crystal & functional & remark & static relative permittivity ε_r \\
\hline
non-crystalline ZrHfAlON (17.7 at.% Zr, 9.2 at.% Hf, 8.5 at.% Al, 60.7 at.% O and 3.9 at.% N) & ML-DFT-r2SCAN & a learned potential made the glass & 19.8 \\
non-crystalline scandium magnesium gallium zirconium oxide (Mg/(Sc+Mg+Ga+Zr) = 0.16, Ga/(Sc+Mg+Ga+Zr) = 0.1, Zr/(Sc+Mg+Ga+Zr) = 0.07) & ML-DFT-r2SCAN & a learned potential made the glass & 18.3 \\
amorphous Zr44Zn24In21Ba11 oxide & ML-DFT-r2SCAN & a learned potential made the glass & 18.5 \\
non-crystalline silicon tantalum oxide (Si₀.₉₄Ta₀.₀₆O₂.₀₃) & ML-DFT-r2SCAN & a learned potential made the glass & 4.12 \\
non-crystalline Si-Se-Te (31 at.% Se and 30 at.% Te, balance Si) & ML-DFT-r2SCAN & a learned potential made the glass & 8.1 \\
non-crystalline niobium titanium hafnium oxide (Ti/(Nb+Ti+Hf) = 0.25, Hf/(Nb+Ti+Hf) = 0.18) & ML-DFT-r2SCAN & a learned potential made the glass & 23.7 \\
non-crystalline tin lead gallium oxide (Pb/(Sn+Pb+Ga) = 0.17, Ga/(Sn+Pb+Ga) = 0.13) & ML-DFT-r2SCAN & a learned potential made the glass & 15.5 \\
non-crystalline SiCaON (27.3 at.% Si, 10.1 at.% Ca, 58.2 at.% O and 4.4 at.% N) & ML-DFT-r2SCAN & a learned potential made the glass & 6.71 \\
non-crystalline calcium silicon aluminum boron oxide (Si/(Ca+Si+Al+B) = 0.31, Al/(Ca+Si+Al+B) = 0.3, B/(Ca+Si+Al+B) = 0.05) & ML-DFT-r2SCAN & a learned potential made the glass & 8.1 \\
amorphous In79Si9Zn7Zr5 oxide & ML-DFT-r2SCAN & a learned potential made the glass & 15.5 \\
amorphous La55Si31Co14 oxide & ML-DFT-r2SCAN & a learned potential made the glass & 17.2 \\
non-crystalline silicon yttrium zirconium boron oxide (Y/(Si+Y+Zr+B) = 0.18, Zr/(Si+Y+Zr+B) = 0.16, B/(Si+Y+Zr+B) = 0.05) & ML-DFT-r2SCAN & a learned potential made the glass & 8.0 \\
non-crystalline SiC (atomic ratio Si:C = 62:38, mass density 2.174 g cm⁻³) & ML-DFT-r2SCAN & a learned potential made the glass & 14.2 \\
non-crystalline lanthanum magnesium hafnium oxide (Mg/(La+Mg+Hf) = 0.17, Hf/(La+Mg+Hf) = 0.1) & ML-DFT-r2SCAN & a learned potential made the glass & 24.7 \\
non-crystalline As-Se-Ag-P (39 at.% Se, 17 at.% Ag and 5 at.% P, balance As) & ML-DFT-r2SCAN & a learned potential made the glass & 19.8 \\
non-crystalline silicon aluminum germanium oxide (Al/(Si+Al+Ge) = 0.18, Ge/(Si+Al+Ge) = 0.09) & ML-DFT-r2SCAN & a learned potential made the glass & 4.38 \\
non-crystalline zinc tin silicon oxide (Sn/(Zn+Sn+Si) = 0.33, Si/(Zn+Sn+Si) = 0.18) & ML-DFT-r2SCAN & a learned potential made the glass & 12.1 \\
amorphous Si85Ga15 oxide & ML-DFT-r2SCAN & a learned potential made the glass & 4.34 \\
non-crystalline Ge-Te-Si (19 at.% Te and 6 at.% Si, balance Ge) & ML-DFT-r2SCAN & a learned potential made the glass & 23.9 \\
non-crystalline AlTaON (36.7 at.% Al, 6 at.% Ta, 32.1 at.% O and 25.2 at.% N) & ML-DFT-r2SCAN & a learned potential made the glass & 11.3 \\
non-crystalline Si:H (26 at.% H, mass density 1.769 g cm⁻³) & ML-DFT-r2SCAN & a learned potential made the glass & 10.1 \\
non-crystalline SiTiON (27.7 at.% Si, 9.7 at.% Ti, 37.5 at.% O and 25 at.% N) & ML-DFT-r2SCAN & a learned potential made the glass & 9.2 \\
non-crystalline HfZnNbYON (23.7 at.% Hf, 8.6 at.% Zn, 4.1 at.% Nb, 4.5 at.% Y, 31.3 at.% O and 27.8 at.% N) & ML-DFT-r2SCAN & a learned potential made the glass & 23.6 \\
non-crystalline Se-As-Ge (23 at.% As and 14 at.% Ge, balance Se) & ML-DFT-r2SCAN & a learned potential made the glass & 9.2 \\
non-crystalline aluminum silicon zirconium barium oxide (Si/(Al+Si+Zr+Ba) = 0.29, Zr/(Al+Si+Zr+Ba) = 0.14, Ba/(Al+Si+Zr+Ba) = 0.14) & ML-DFT-r2SCAN & a learned potential made the glass & 9.1 \\
a-PSiBO$_{x}$N$_{y}$ (P:Si:B = 89:7:4, O:N = 50:50) & ML-DFT-r2SCAN & a learned potential made the glass & 6.44 \\
non-crystalline Si₀.₆₃₃N₀.₃₆₇:H (51 at.% H, mass density 1.859 g cm⁻³) & ML-DFT-r2SCAN & a learned potential made the glass & 5.58 \\
non-crystalline titanium aluminum silicon scandium oxide (Al/(Ti+Al+Si+Sc) = 0.29, Si/(Ti+Al+Si+Sc) = 0.14, Sc/(Ti+Al+Si+Sc) = 0.08) & ML-DFT-r2SCAN & a learned potential made the glass & 15.7 \\
non-crystalline niobium silicon calcium oxide (Si/(Nb+Si+Ca) = 0.24, Ca/(Nb+Si+Ca) = 0.1) & ML-DFT-r2SCAN & a learned potential made the glass & 15.4 \\
non-crystalline PbCaScON (32.9 at.% Pb, 9.8 at.% Ca, 6.4 at.% Sc, 48.4 at.% O and 2.5 at.% N) & ML-DFT-r2SCAN & a learned potential made the glass & 17.9 \\
non-crystalline Ge-Se (41 at.% Se, balance Ge) & ML-DFT-r2SCAN & a learned potential made the glass & 21.4 \\
amorphous Zr67Ta26B7 oxide & ML-DFT-r2SCAN & a learned potential made the glass & 21.4 \\